Surrogate-model predictions

GdSb (100) (Fm-3m)/Bi3Se4 (0001) (R-3m) junction; ML-predicted r²SCAN+rVV10; work of separation (WoS) 0.92 J m-2